None of the values below was calculated or measured; each is a machine-learned estimate of what the named method would yield. Some random noise has been added.

For the association energy (energy released on pairing, with all species neutral) of the nearest-neighbour pair of C occupying one Ge site and a single Zn atom replacing Ge in Ge, estimated HSE06 yields about 0.5 eV.
Checked the estimated HSE06 complex binding energy (sum of the two neutral formation energies minus that of the neutral pair) for the nearest-neighbour configuration of a single F interstitial and one Cr atom in place of a host Si atom in Si and got 1.37 eV.
For a system consisting of an extra Ru atom between lattice sites bound to the PV cluster in Ge (Fd-3m), the estimated HSE06 sequential binding energy (energy with which the preformed neutral cluster holds one further neutral interstitial) is about 3.90 eV.
For the binding energy (drop in energy from two distant neutral defects to one neutral pair) for Pt on the Si sublattice immediately neighbouring the W-on-Ge substitution in SiGe, the estimated HSE06 value is 1.15 eV.
Estimated HSE06 binding energy (drop in energy from two distant neutral defects to one neutral pair) for a pair of adjacent defects in SiGe comprising a single F atom replacing Ge and interstitial Pt: 2.8 eV.
For the 1NN complex of the Hf_i defect with an empty Ge lattice site in SiGe, we find the estimated HSE06 neutral-pair binding energy to be 2.59 eV.
